| crystal | symmetry | method | estimated direct band gap deformation potential ∂E$_g$,dir/∂ln V [eV] |
|---|---|---|---|
| CH$_7$F$_5$O$_4$Zr | Pnma | ML-r²SCAN+rVV10 | 0.19 |